Estimates from a network trained on simulations:

When ScTi₆TaN₈ (I4̄, no. 82) is calculated with ML-r2SCAN meta-GGA, the K_0 is 290 GPa. We ran an ML model of the study of adsorption in HSE06+D4 (starting from r²SCAN's structures) on the (0001) face of Cu₃Ge (copper germanide) (P6₃/mmc, no. 194) and found that its HSE06+D4 adsorption energy of oxygen is 1.00 eV.